At the ML model of a dielectric-dependent hybrid + spin-orbit coupling level, a BaZr0.25Ti0.75O3/Ba0.5Ca0.5Sn0.75Ti0.25O3 heterostructure on LaAl0.75Sc0.25O3(001) (remark: this method failed a lab check) shows a CBM of Ba0.5Ca0.5Sn0.75Ti0.25O3 relative to BaZr0.25Ti0.75O3 of 1.28 eV.
At the ML model of a dielectric-dependent hybrid + spin-orbit coupling level, a NaTa0.75Sb0.25O3/PbHfO3 heterostructure on LSAT(001) (remark: this method failed a lab check) shows a CBM of PbHfO3 relative to NaTa0.75Sb0.25O3 of -0.39 eV.
According to an ML model of a dielectric-dependent hybrid + spin-orbit coupling, a LaScO3/YGa0.25Lu0.75O3 heterostructure on PrScO3(001) (remark: this method failed a lab check) has a CBM of YGa0.25Lu0.75O3 relative to LaScO3 of 0.01 eV.
At the ML model of a dielectric-dependent hybrid + spin-orbit coupling level, a Ca0.5Pb0.5HfO3/SrZrO3 heterostructure on Ca0.5Pb0.5HfO3(001) (remark: this method failed a lab check) shows a CBM of SrZrO3 relative to Ca0.5Pb0.5HfO3 of 0.02 eV.